Compound, Symmetry, Method, Result
YAu2Zn6, P4/mmm, ML-r2SCAN meta-GGA, plasmonic quality −ε1/ε2 at 633 nm 0.47
WCo4, "R-3m, #166", ML-r2SCAN meta-GGA, rms Fermi velocity 2.42 ×10⁵ m/s
LaAgH2BrCl3, R-3m, ML-r2SCAN+rVV10, zero point energy 66.5 meV/atom
Mg3MnCo8, "R3m, #160", ML-r2SCAN meta-GGA, magnon bandwidth 429 meV